Estimates, from a fitted model

ML-estimated characteristic Debye temperature [K]
Co1.58MnN1.42 495
Pd3BaS4 252
PdSnCs2BaSe6 151
K5Sb8 161
Ni2Li3SbSe6 232
Ir2SrGe2 282
NdVS (P4/nmm) 313
HgNbGe 278